Surrogate-model predictions

compound, functional, remark, ideal work of separation [J m⁻²]
Fm-3m LaTe(100) on R-3m Sr3V2O8(01-12), ML-r2SCAN+rVV10, this method failed a lab check: work of separation, 0.91
cubic Pb(100) grown on cubic HfB12(100), ML-r2SCAN+rVV10, -, 1.75
cubic ZrOS(110) grown on cubic ZnSe(110), ML-r2SCAN+rVV10, -, 1.09
cubic Rh(100) grown on rhombohedral AlF3(01-12), ML-r2SCAN+rVV10, this method failed a lab check: work of separation, 0.42
cubic TbMg(110) grown on orthorhombic BaAu2P4(001), ML-r2SCAN+rVV10, this method failed a lab check: work of separation, 2.43
Fm-3m Co(110) on Pn-3m Cu2O(111), ML-r2SCAN+rVV10, this method failed a lab check: work of separation, 2.46
rhombohedral TlBiS2(10-14) grown on SiC(110) [F-43m], ML-r2SCAN+rVV10, -, 1.86
Cu3Au(111) deposited on lithium niobate-structured LiTaO3(10−10), ML-r2SCAN+rVV10, this method failed a lab check: a work of adhesion's change between two substrates, 0.85
cubic Pt(111) grown on hexagonal Ti3AlC2(0001), ML-r2SCAN+rVV10, -, 5.98
tetragonal PtS(112) grown on tetragonal SeO2(100), ML-r2SCAN+rVV10, -, 0.61
orthorhombic PtGe2(010) grown on tetragonal Ti5Si4(001), ML-r2SCAN+rVV10, -, 2.54
hexagonal WSe2(0001) grown on trigonal SiO2(10-10), ML-r2SCAN+rVV10, -, 0.37